Estimates, from a fitted model

Actually the ML-estimated C_44 of Ir0.98Ru0.02 (Fm-3m) is 290 GPa.